Approximate values: calculated results with some random noise added.

The entry for the junction between AlGaSb (Al content 37.5%) and AlAsSb (Sb content 62.5%), pseudomorphic on InAs(001) records the approximate HSE06+SOC E$_c$(AlAs$_{0.375}$Sb$_{0.625}$) - E$_c$(Al$_{0.375}$Ga$_{0.625}$Sb) as -0.26 eV.
Property: ΔΦ$_{Bn}$; system: Se substituting for Si in atomic layer 2 of the interface between amorphous Co$_{0.50}$Si$_{0.50}$ and Si (site 4, coordinated by 1 Co and 4 Si, sample 2); approximate HSE06+SOC value: about -0.7 eV.
For the metastable transition level (+6/+7) above E$_v$ for a H interstitial defect next to C incorporated on the O sublattice in monoclinic ordered Hf$_{0.5}$Zr$_{0.5}$O$_2$ (Pc, an ordered alloy) (remark: the host may rearrange around C_O–H_i(+7); C_O–H_i(+7) may not be converged), the approximate r2SCAN meta-GGA value is about 2.62 eV.
The entry for interstitial K diffusion in ordered crystalline indium gallium zinc oxide (P2/m, q = +1) (remark: r2SCAN's barrier changed by -0.36 eV from the smaller supercell to the larger, so it may not be converged in the cell's size; In r2SCAN a form with the displaced host atom further from the guest, or the host further rearranged, lies up to 0.2 eV below the lowest compact form) records the approximate r2SCAN meta-GGA upper bound on the migration barrier in the (0 0 1) plane as about 1.85 eV.
The p-type Schottky barrier for a Hf (10$\bar{1}$0) contact to MgWO$_4$ (010) (remark: this method failed a lab check: a barrier's change between two metals on one substrate), according to approximate r²SCAN+rVV10 with HSE06 band edges, is about 4.41 eV.
Our approximate r²SCAN+rVV10 estimate of the ideal work of separation (W$_{sep}$) for Pr$_2$O$_2$Te (103) deposited on Mg$_2$Ge (111) is 0.50 J/m^2.
Here the E$_m$ along [0 0 1] for interstitial K diffusion in orthorhombic disilicon dinitride oxide (Cmc2$_1$, q = +1) is given by approximate r2SCAN meta-GGA as about 0.66 eV.
Modelling Cu migration by the vacancy mechanism in W (Im-3m, bcc, on W's site, paired with a vacancy of W) with approximate r2SCAN meta-GGA, one finds that the solute–vacancy pair binding energy (negative = repulsive) is about 0.3 eV.
Our approximate HSE06+SOC estimate of the ΔΦ$_{Bn}$ for the boron impurity occupying silicon site 1 in plane 2, surrounded by 4 Si, at an amorphous Ni$_{0.50}$Si$_{0.50}$ contact on silicon (sample 3) is about 0.5 eV.
For the pairing energy for $\mathrm{F_{N}}^{0}$ + $\mathrm{F_{N}}^{+2}$ → ($\mathrm{F_{N}}$–$\mathrm{F_{N}}$)$^{+2}$ (positive if bound) for F on N's site next to F on N's site in wurtzite GaN (P63mc), the approximate HSE06 hybrid DFT value is 1.24 eV.
For Si (111) on CrGeTe$_3$ (0001), the E$_c$(Si) - E$_c$(CrGeTe$_3$) expected from approximate r²SCAN+rVV10 with HSE06 band edges is about -0.44 eV.
Going by approximate r²SCAN (VASP, relaxed), the energy change on segregation from the bulk for a substitutional selenium dopant at the amorphous-Ti$_{0.50}$Si$_{0.50}$-on-Si contact (wide sample 1, atomic layer 3, Si site 8, neighbouring atoms: 1 Ti and 4 Si) should be -1.35 eV.
The approximate r2SCAN meta-GGA functional places the acceptor level (−1/0) above E$_v$ for Y on Ca's site next to a vacancy of Ca in CaF2 (Fm-3m) at about 0.87 eV.
Modelling crystalline Nb$_3$Al on a-HfO$_2$, interfacial oxygen 7 nm⁻² (remark: a learned potential made the glass) with approximate r2SCAN meta-GGA, one finds that the unrelaxed work of adhesion is 3.09 J/m^2.
Using approximate r2SCAN meta-GGA, we find that the E(solute at interface) − E(solute in bulk Si$_{0.5}$Ge$_{0.5}$) for Te in place of Ge or Si at the interface of Si0.5Ge0.5 on Si(110) (1.19×10¹⁴ per cm²) (remark: the alloy is an ordered stand-in) is 0.0 eV.
For InGaO$_3$ (0001) on Ba$_3$Nb$_2$O$_8$ (0001), approximate r²SCAN+rVV10 with HSE06 band edges gives the E$_c$(InGaO$_3$) - E$_c$(Ba$_3$Nb$_2$O$_8$) as -2.3 eV.
